Estimated by a model fitted to DFT

{"formula": "Ti(0001)/Ge(111) stack", "xc": "ML-r²SCAN+rVV10", "remark": "this method failed a lab check: work of separation", "interface separation energy [J m⁻²]": 3.2}
{"formula": "AlF3(10-14)/Tl2PtCl6(110) stack", "xc": "ML-r²SCAN+rVV10", "interface separation energy [J m⁻²]": 0.6}
{"formula": "ZrS(001)/V(100) stack", "xc": "ML-r²SCAN+rVV10", "interface separation energy [J m⁻²]": 2.5}
{"formula": "LaCd(110)/PtGe2(101) stack", "xc": "ML-r²SCAN+rVV10", "interface separation energy [J m⁻²]": 2.4}
{"formula": "Im-3m Na(100) on P4/nmm ZrSiSe(001)", "xc": "ML-r²SCAN+rVV10", "interface separation energy [J m⁻²]": 0.8}
{"formula": "TiN(001) on TiSi2(010) (C49 structure)", "xc": "ML-r²SCAN+rVV10", "remark": "this method has passed no lab check, and failed one on pairs that react", "work of interfacial separation per unit area [J m⁻²]": 2}
{"formula": "Fm-3m Ir(110) on Fm-3m CaF2(110)", "xc": "ML-r²SCAN+rVV10", "remark": "this method failed a lab check: work of separation", "interface separation energy [J m⁻²]": 1.2}
{"formula": "CuAu3(100)/Hf2Si(001) stack", "xc": "ML-r²SCAN+rVV10", "interface separation energy [J m⁻²]": 4.4}
{"formula": "ScAl3(111)/hexagonal NbN(10-10) stack", "xc": "ML-r²SCAN+rVV10", "interface separation energy [J m⁻²]": 2.4}
{"formula": "V3Si(100)/KO(010) stack", "xc": "ML-r²SCAN+rVV10", "remark": "this method failed a lab check: work of separation", "interface separation energy [J m⁻²]": 3.5}
{"formula": "SnS(100)/KBiS2(11-20) stack", "xc": "ML-r²SCAN+rVV10", "interface separation energy [J m⁻²]": 0.4}
{"formula": "RbI(110)/hexagonal GaN(11-20) stack", "xc": "ML-r²SCAN+rVV10", "interface separation energy [J m⁻²]": 0.4}